At the ML-r2SCAN+rVV10 level, Pnma TiSi(210) on Fddd Sc2Se3(001) (remark: this method failed a lab check) shows a work per unit area to separate the interface into two free surfaces of 0.98 J/m².
At the ML-r2SCAN+rVV10 level, a PdTe2(0001)/InNbO4(010) junction (remark: this method failed a lab check) shows a work per unit area to separate the interface into two free surfaces of 0.47 J/m².